Machine-learning estimates for possibly hypothetical materials

crystal & space group & method & remark & estimated dE_g^dir/d ln V [eV] \\
\hline
CoGeTe & Pbca & ML-r2SCAN & - & -0.28 \\
CoLiO9P3 & P2_12_12_1 & ML-r²SCAN+U & - & 1.29 \\
Mo2O11Sb2 & R-3m & ML-r²SCAN+rVV10 & - & -1.30 \\
cesium zinc iodide (Cs3ZnI5) & I4/mcm & ML-r²SCAN+rVV10 & - & -0.40 \\
potassium zinc fluoride (K2ZnF6) & Fm-3m & ML-r²SCAN+U & - & 0.66 \\
Ra4Sb6O19 & I23 & ML-r2SCAN & - & -5.59 \\
silver aluminum ditelluride & Pm & ML-r²SCAN+rVV10 & - & -0.06 \\
Cd7Mn2S32VY14 & Fd-3m & ML-r2SCAN & - & 1.28 \\
YScO2S & P4mm & ML-r2SCAN & - & -3.40 \\
C8H6Te5Mn & C2/c & ML-r²SCAN+rVV10 & - & 0.84 \\
Cs2H2O14P4Si & P-1 & ML-r2SCAN & - & -3.65 \\
lithium cobalt gallium fluoride (LiCoGaF6) & P4_2nm & ML-r²SCAN+U & - & 0.57 \\
CO6SrW & P312 & ML-r2SCAN & - & -0.26 \\
holmium tungsten oxide (Ho6WO12) & R-3 & ML-r2SCAN & 4f levels left out & 1.66 \\
CoTi2O5 & P63/m & ML-r²SCAN+U & - & 1.87 \\
H9N2O8Sr5Yb & C2 & ML-r2SCAN & - & -0.48 \\
LuO6PZn2 & C2/c & ML-r2SCAN & - & -4.21 \\
CaHfO2PdS3 & C222_1 & ML-r2SCAN & - & 1.74 \\
GeInO3 & P-31m & ML-r2SCAN & - & -8.79 \\
As4BGa3 & P-43m & ML-r2SCAN & - & -6.93 \\
K2TeO3 & C2/m & ML-r2SCAN & - & 0.70 \\
sodium cadmium sulfide (Na14Cd2S9) & P-3 & ML-r2SCAN & - & -1.87 \\
CsO12Sb3Zr2 & R-3c & ML-r2SCAN & - & -9.41 \\
silver ytterbium oxide (AgYbO4) & I4/mcm & ML-r2SCAN & - & -0.86 \\